Surrogate-model predictions

At the estimated r2SCAN+rVV10 level, R32 nickel subsulfide (01-12) covered by Fm-3m copper (111) shows a work of separation of 2.37 J/m2.
According to estimated r2SCAN+rVV10, Cmc21 HfGeTe4(010) on Cmc21 Bi2GeO5(100) has a work of separation of 0.21 J/m2.
According to estimated r2SCAN+rVV10, Fm-3m Co2MnSi (110) covered by Fm-3m iridium (110) has a work of separation of 5.38 J/m2.
According to estimated r2SCAN+rVV10, P4/mmm CuAu (101) covered by Pm-3m lanthanum tristannide (111) has a work of separation of 1.96 J/m2.